compound; space group; functional; intrinsic resistivity at 300 K [μΩ cm]
Ag3 P1; Pmm2; ML-PBEsol + spin-orbit coupling; 24.4